Estimated by a model fitted to DFT

Compound  Space group  System  Theory  Remark  Result
SiC  P63mc  S migration by the vacancy mechanism, 4H, on C's site, paired with a vacancy of C, charge 0  estimated r²SCAN  -  migration barrier 3.9 eV
C  Fd-3m  F on C's site next to O on C's site  ML-HSE06  shallow levels aren't counted  charge-state transition level (0/1−) referenced to the VBM 3.74 eV
InGaZnO4  P2/m  La on Zn's site next to Li on In's site, an ordered alloy  ML-predicted HSE06  shallow levels aren't counted  charge-state transition level (0/1−) referenced to the VBM 0.85 eV
sinoite (Si₂N₂O)  -  Ca(Si)-Ge(Si) associate  ML-HSE06  -  binding energy of the complex (Ca(Si)′′ + Ge(Si)× ⇌ (Ca(Si)-Ge(Si))′′, positive = bound) 0.1 eV
cubic BAs  -  Ti(B)-V(As) associate  estimated HSE06  -  binding energy of the complex (Ti(B)• + V(As)× ⇌ (Ti(B)-V(As))•, positive = bound) 1.9 eV
HfZrO4  Pc  Be on Hf's site next to interstitial Li, an ordered alloy  surrogate HSE06  -  binding energy of the complex (Be(Hf)• + Liᵢ• ⇌ (Be(Hf)-Liᵢ)••, positive = bound) 0.98 eV
hexagonal La₂O₃  -  C hopping between interstitial positions, q=0  surrogate r²SCAN  -  migration barrier 1.64 eV
wurtzite GaN  P63mc  interstitial Be next to interstitial Ni  estimated HSE06  -  binding energy of the complex (Fermi energy at mid-gap, positive = bound) 0 eV
MgO  -  F(O)-Sr(Mg) associate  ML-estimated HSE06  -  binding energy of the complex (Fermi energy at mid-gap, positive = bound) 0.18 eV
rhombohedral LaAlO₃  -  Fe hopping between interstitial positions, q=+1  ML-estimated r²SCAN  -  migration barrier 1.88 eV
ZnTe  -  Zr(Zn)-Coᵢ associate  ML-HSE06  -  binding energy of the complex (Zr(Zn)× + Coᵢ× ⇌ (Zr(Zn)-Coᵢ)×, positive = bound) 0.42 eV
β-Si₃N₄  -  Ge(Si)-Te(N) associate  surrogate HSE06  shallow levels aren't counted  charge-state transition level (1+/1−) under the CBM 2.14 eV
fluorite CaF₂  -  Sr(Ca)-Zr(Ca) associate  ML-estimated HSE06  shallow levels aren't counted  charge-state transition level (1−/3−) referenced to the VBM 9.39 eV
rutile TiO₂  -  Nb(Ti)-Feᵢ associate  surrogate HSE06  -  binding energy of the complex (Nb(Ti)• + Feᵢ• ⇌ (Nb(Ti)-Feᵢ)••, positive = bound) 0 eV
GaP  -  Be(Ga)-Hᵢ associate  surrogate HSE06  -  binding energy of the complex (Be(Ga)′ + Hᵢ′ ⇌ (Be(Ga)-Hᵢ)′′, positive = bound) -0.24 eV
α-Al₂O₃  R3̄c  B(Al)-F(O) associate  ML-estimated HSE06  shallow levels aren't counted  charge-state transition level (1−/3−) under the CBM 0.43 eV
bixbyite In2O3  Ia-3  La on In's site next to O on In's site  ML-estimated HSE06  -  binding energy of the complex (neutral pair from neutral constituents, positive = bound) 0.94 eV
baddeleyite-type HfO₂  -  Nᵢ-Nᵢ associate  ML-HSE06  -  binding energy of the complex (Nᵢ× + Nᵢ× ⇌ (Nᵢ-Nᵢ)×, positive = bound) 1.87 eV
β-Ga2O3  C2/m  Cl on O's site next to Li on Ga's site  ML-estimated HSE06  -  binding energy of the complex (Cl(O)• + Li(Ga)′ ⇌ (Cl(O)-Li(Ga))×, positive = bound) 1.39 eV
CuAu-type In₀.₅Ga₀.₅As  -  Cl(As)-Lu(Ga) associate, chemically ordered alloy  ML-HSE06  shallow levels aren't counted  charge-state transition level (1+/0) referenced to the VBM 0.52 eV
Si  -  defect pair of the Li interstitial and the vanadium interstitial  ML-predicted HSE06  -  binding energy of the complex (neutral pair from neutral constituents, positive = bound) 0.65 eV
AlN  -  Re(Al)-Feᵢ associate  ML-estimated HSE06  shallow levels aren't counted  charge-state transition level (4+/3+) referenced to the VBM 0.35 eV
rock-salt ZrN  -  diffusion of the Sn(Zr)-V(Zr) complex  ML-r²SCAN  -  migration barrier 3.52 eV
HfSiO₄  I4₁/amd  Mg(Hf)-Mg(Si) associate  ML-predicted HSE06  shallow levels aren't counted  charge-state transition level (1−/2−) referenced to the VBM 1.44 eV
diamond-cubic Ge  Fd-3m  Sn on Ge's site next to interstitial C  ML-predicted HSE06  -  binding energy of the complex (Fermi energy at the valence band edge, positive = bound) 0.22 eV
GaSb  -  Co hopping between interstitial positions, q=+3  surrogate r²SCAN  -  migration barrier 0.85 eV
α-quartz SiO₂  -  diffusion of the I(O)-V(O) complex, q=+3  surrogate HSE06  -  migration barrier 3.87 eV
GaAs  -  Mo(Ga)-Sn(Ga) associate  surrogate HSE06  shallow levels aren't counted  charge-state transition level (2+/1+) referenced to the VBM 0.52 eV
Sc2O3  Ia-3  N migration by the interstitial mechanism, bixbyite, charge -1  surrogate HSE06  -  migration barrier 1.58 eV
hexagonal GeO₂  -  Ta(Ge)-V(O) associate  ML-predicted HSE06  shallow levels aren't counted  charge-state transition level (3+/1+) referenced to the VBM 2.25 eV